Machine-learning estimates for possibly hypothetical materials (not simulated directly).

| compound | symmetry | theory | remark | maximum zone-center phonon frequency (no LO-TO splitting) [cm⁻¹] |
|---|---|---|---|---|
| Pb₃Sb₄O₉ | P1̄, No. 2 | ML-DFT-r2SCAN | without LO-TO splitting | 702 |